KS₃ [P2₁/c, #14] by ML-HSE06 => estimated band-gap energy 2.53 eV
Ba6PdSb2 [P-62m] by ML-r²SCAN+rVV10 => plasma energy 1.19 eV
CrV₄S₈ [P6₃/mmc, #194], (0001) surface plane by ML-r2SCAN => r2SCAN-calculated hydrogen adsorption energy ΔE_H -0.14 eV
HfMn gate on zirconia by ML-r2SCAN (remark: a learned potential made the glass; this method failed a lab check) => WF_eff 3.72 eV
V₆SnAs [Pm-3, #200], (211) surface plane by ML-r2SCAN => r²SCAN adsorption energy of NH₃ -1.35 eV
Pt₅Cu₂Sn [Pbam, #55] by ML-r²SCAN, from the Fermi surface => mean plasma energy ħω_p 3.67 eV
AlGaAs₂ (110) contacted by niobium carbide by ML-r²SCAN with HSE06 band edges (remark: this method failed a lab check) => n-type Schottky barrier 0.72 eV
Y₄CH₃ [Cmmm, #65], (041) surface plane by ML-r2SCAN => WF 2.89 eV
tin [I4₁/amd, #141], dilute Ta dopant by ML-r2SCAN => heat of solution ΔH_sol from the pure element 2.21 eV
ZrPdIn₂ [Pnma, #62], (010) surface plane by ML-r2SCAN => WF 4.22 eV
MgLaYO₄ [I4mm, #107] by ML-HSE06 => high-frequency dielectric constant 3.99
LaSe₂O₂(P₂O₇)₂ [P3, #143], at 300 K by ML-r²SCAN+U => isotopically pure lattice thermal conductivity 1.05 W m⁻¹ K⁻¹
Th4TaC4 [I4/m], (001) surface by ML-LDA => WF 3.07 eV
Tm4Zr6Mn3Pb2O25 [P-1] by ML-r2SCAN => CBM effective mass 2.02 m_e
amorphous SiO2/HfO2 with an oxide layer of 50% Tm and 50% Y by ML-r2SCAN (remark: a learned potential made the glass; this method failed a lab check; the HfO2 is largely crystalline) => ΔVth -0.318 V
Rh(001) on NaCl(001) (rock salt structure) by ML-r²SCAN+rVV10 (remark: this method failed a lab check) => reversible work per unit area to separate the interface into two free surfaces 0.60 J/m^2
Ba8ZnNi7F32 [P1] by ML-r²SCAN+U => CBM effective mass 23.9 m_e
Li2La6O7 [P-43n] by ML-r2SCAN => shear modulus 55 GPa
Ta₂MoSi₆ [C222, #21], (011) surface plane by ML-r2SCAN => surface formation energy 1.99 J/m^2
Ba in Al at 400 K by ML-r2SCAN => Gibbs free energy of grain boundary segregation -2.27 eV
scandium niobate [P2/c, #13], Ge-for-Sc substitution (GeSc) by an ML model of the study of a defect (r²SCAN, against HSE06's band edges) (remark: further charges may be stable) => defect formation energy E_f (EF at midgap, most favorable chemical potentials) -0.59 eV
Ba₆Sc₂TiN₇ [I4/m, #87] by ML-r²SCAN, quasi-harmonic to first order => αV/3 at room temperature (r2SCAN) 11.7 ppm/°C
glassy aluminum gallium hafnium titanium oxide (Ga/(Al+Ga+Hf+Ti) = 0.27, Hf/(Al+Ga+Hf+Ti) = 0.18, Ti/(Al+Ga+Hf+Ti) = 0.11) by ML-r²SCAN+rVV10 (remark: a learned potential made the glass) => Young's modulus (Y) 138 GPa
InGaAs (In fraction 0.125)/HgZnS (Hg fraction 0.25) heterostructure on a (001) ZnSe substrate by ML-HSE06+SOC (remark: this method failed a lab check) => valence band discontinuity ΔEv (positive if higher in the first layer) 1.16 eV